Surrogate-model predictions

| Formula | System | Method | Remark | Result |
|---|---|---|---|---|
| bixbyite In2O3 | 1NN complex of Re substituting for In with one In atom in place of a host O atom | estimated HSE06 | - | binding energy of the +7 complex -2.42 eV |
| Hf0.5Zr0.5O2 in hafnia's polar orthorhombic form, with Hf and Zr in alternate (001) planes | nearest-neighbour pair of La at a site normally held by Zr and a vacancy on the Hf sublattice | ML-HSE06 | shallow levels aren't counted | +1/0 level, VBM-referenced 0.79 eV |